Estimates for ideal, clean interfaces

TiSi2(010) [Fddd]/orthorhombic Sr3Sn2O7(100) interface
functional: estimated r2SCAN+rVV10
remark: this method failed a lab check: work of separation
interfacial work of separation: 1.41 J m⁻²

perovskite CaSnO3(100)/orthorhombic Sr2Nb2O7(010) interface
functional: estimated r2SCAN+rVV10
interfacial work of separation: 1.19 J m⁻²

Fm-3m LaS(100) on Pm-3m SrHg(110)
functional: estimated r2SCAN+rVV10
interfacial work of separation: 0.82 J m⁻²

P63mc AlN(10-10) on I4/mcm SrS2(100)
functional: estimated r2SCAN+rVV10
interfacial work of separation: 0.94 J m⁻²

orthorhombic CaBr2(110)/cubic GaN(110) interface
functional: estimated r2SCAN+rVV10
interfacial work of separation: 0.46 J m⁻²

hexagonal BN(0001)/cubic AlP(111)A interface
functional: estimated r2SCAN+rVV10
interfacial work of separation: 0.36 J m⁻²

ferroelectric orthorhombic HfO2(110)/rhombohedral InBO3(10-14) interface
functional: estimated r2SCAN+rVV10
interfacial work of separation: 2.37 J m⁻²

tetragonal YSi2(101)/cubic SrTiO3(100) interface
functional: estimated r2SCAN+rVV10
remark: this method failed a lab check: work of separation
interfacial work of separation: 2 J m⁻²

cubic TiW(100) [bcc (100)]/cubic V3Si(100) interface
functional: estimated r2SCAN+rVV10
interfacial work of separation: 4.88 J m⁻²

Ga(010) in contact with Ca-terminated CaTiO3(010)
functional: estimated r2SCAN+rVV10
remark: this method failed a lab check: a work of adhesion's change between two substrates
interfacial work of separation: 0.88 J m⁻²

Au(001) on C-ended W2C(110) (ζ-Fe2N structure)
functional: estimated r2SCAN+rVV10
remark: this method has passed no lab check, and failed one on pairs that react
interfacial work of separation: 2.55 J m⁻²

CsCl-type TbZn(110)/trigonal SrZn2P2(0001) interface
functional: estimated r2SCAN+rVV10
remark: this method failed a lab check: work of separation
interfacial work of separation: 1.75 J m⁻²

fcc Au(111)/α2-Ti3Al(20-21) interface
functional: estimated r2SCAN+rVV10
interfacial work of separation: 4 J m⁻²

C15 YNi2(111)/orthorhombic Ni2Ge(101) interface
functional: estimated r2SCAN+rVV10
interfacial work of separation: 3.46 J m⁻²

P63/mcm Zr5Al3C(10-10) on P-4m2 Si3Ge(210) [diamond structure (310)]
functional: estimated r2SCAN+rVV10
remark: this method failed a lab check: work of separation
interfacial work of separation: 3.13 J m⁻²

Pm-3m YPt3(100) on Fm-3m KBr(100)
functional: estimated r2SCAN+rVV10
remark: this method failed a lab check: work of separation
interfacial work of separation: 0.58 J m⁻²

Ce(001) in contact with YF3(111)
functional: estimated r2SCAN+rVV10
remark: this method failed a lab check: a work of adhesion's change between two substrates
interfacial work of separation: 1.03 J m⁻²

tetragonal Ta2Ni(110)/orthorhombic PtO2(100) interface
functional: estimated r2SCAN+rVV10
remark: this method failed a lab check: work of separation
interfacial work of separation: 6.25 J m⁻²

hcp Lu(10-11)/hexagonal TaSi2(0001) interface
functional: estimated r2SCAN+rVV10
interfacial work of separation: 3.32 J m⁻²

hcp Tl(0001)/monoclinic ZnSiO3(100) interface
functional: estimated r2SCAN+rVV10
remark: this method failed a lab check: work of separation
interfacial work of separation: 0.95 J m⁻²

trigonal Sb2Te(0001)/tetragonal CsAgO(110) interface
functional: estimated r2SCAN+rVV10
remark: this method failed a lab check: work of separation
interfacial work of separation: 0.31 J m⁻²

P63/mmc Zr2InN(0001) on P-3m1 Ba5Ta4O15(0001)
functional: estimated r2SCAN+rVV10
remark: this method failed a lab check: work of separation
interfacial work of separation: 0.75 J m⁻²

orthorhombic Ti3B4(001)/cubic FeCo(110) interface
functional: estimated r2SCAN+rVV10
interfacial work of separation: 4.09 J m⁻²

C2/m Nb2Se(100) on P-4m2 InGaP2(100) [zincblende (110)]
functional: estimated r2SCAN+rVV10
remark: this method failed a lab check: work of separation
interfacial work of separation: 1.26 J m⁻²

cubic YSe(100)/hexagonal InGaO3(11-20) interface
functional: estimated r2SCAN+rVV10
remark: this method failed a lab check: work of separation
interfacial work of separation: 2.46 J m⁻²

tetragonal Mo3B2(110)/tetragonal SrHBr(001) interface
functional: estimated r2SCAN+rVV10
remark: this method failed a lab check: work of separation
interfacial work of separation: 0.63 J m⁻²

tetragonal HfO2(100)/wolframite InNbO4(010) interface
functional: estimated r2SCAN+rVV10
interfacial work of separation: 1.75 J m⁻²

hexagonal Hf5Al3N(10-10)/tetragonal Hf3Te2(001) interface
functional: estimated r2SCAN+rVV10
interfacial work of separation: 0.86 J m⁻²

tetragonal TiH2(101)/tetragonal GeO2(101) interface
functional: estimated r2SCAN+rVV10
remark: this method failed a lab check: work of separation
interfacial work of separation: 2.5 J m⁻²

P63/mmc Ti3SiC2(0001) on 6H SiC(0001)A
functional: estimated r2SCAN+rVV10
remark: this method failed a lab check: work of separation
interfacial work of separation: 5.2 J m⁻²

bcc W(100)/orthorhombic In4Te3(010) interface
functional: estimated r2SCAN+rVV10
remark: this method failed a lab check: work of separation
interfacial work of separation: 1.62 J m⁻²

Pnma Pt2Ge3(100) on C2/c BeP2(11-1)
functional: estimated r2SCAN+rVV10
remark: this method failed a lab check: work of separation
interfacial work of separation: 1.77 J m⁻²